Estimated by a model fitted to DFT

Formula & Functional & Remark & Work of separation [J/m^2] \\
\hline
P6422 TaSi2(10-10) on Pm-3m CoGa(110) & surrogate r²SCAN+rVV10 & - & 3.17 \\
Pm$\bar{3}$m MgPd (111) deposited on Cmce KO (110) & surrogate r²SCAN+rVV10 & this method failed a lab check: work of separation & 0.86 \\
P6$_{3}$/m Ti$_{3}$Se$_{4}$ (10$\bar{1}$0) deposited on Pm$\bar{3}$m TiRu (110) & surrogate r²SCAN+rVV10 & - & 2.13 \\
P6$_{3}$/mmc Nb$_{2}$AlC (10$\bar{1}$0) deposited on Pbcn W$_{2}$C (101) & surrogate r²SCAN+rVV10 & - & 4.19 \\
P4/mmm Ba$_{2}$Nb$_{5}$O$_{9}$ (001) deposited on Pnma CsPbBr$_{3}$ (010) & surrogate r²SCAN+rVV10 & this method failed a lab check: work of separation & 0.89 \\
Cmce Ga(100) on Fd-3m TiW(100) [bcc (100)] & surrogate r²SCAN+rVV10 & - & 3.45 \\
Fm-3m PtSn2(111) on Cc Ga2Se3(010) & surrogate r²SCAN+rVV10 & this method failed a lab check: work of separation & 0.64 \\
P63/mmc MoSe2(0001) on P-3m1 Ba3MgNb2O9(0001) & surrogate r²SCAN+rVV10 & - & 0.45 \\
Im$\bar{3}$m Ta (110) deposited on Pm$\bar{3}$m LaZn (110) & surrogate r²SCAN+rVV10 & - & 2.9 \\
P6$_{3}$mc CdSe (0001)A deposited on R$\bar{3}$m Ge$_{4}$As$_{2}$Te$_{7}$ (0001) & surrogate r²SCAN+rVV10 & - & 0.25 \\
Pm$\bar{3}$m HfRu (100) deposited on R$\bar{3}$m PtCoO$_{2}$ (0001) & surrogate r²SCAN+rVV10 & - & 7.06 \\
P6$_{3}$/mmc Lu (10$\bar{1}$0) deposited on P$\bar{6}$m2 NbN (10$\bar{1}$0) & surrogate r²SCAN+rVV10 & - & 3.81 \\
In(101) on PtSi(210) (MnP structure) & surrogate r²SCAN+rVV10 & this method has passed no lab check, and failed one on pairs that react & 1.6 \\
P4/nmm BaHCl(001) on P3121 B2O3(01-11) & surrogate r²SCAN+rVV10 & - & 0.4 \\
Pm$\bar{3}$m VRh$_{3}$ (110) deposited on Fm$\bar{3}$m HgPo (110) & surrogate r²SCAN+rVV10 & - & 2.88 \\
Tl (0001) on thortveitite-structured Sc$_{2}$Si$_{2}$O$_{7}$ (110) & surrogate r²SCAN+rVV10 & this method failed a lab check: a work of adhesion's change between two substrates & 0.4 \\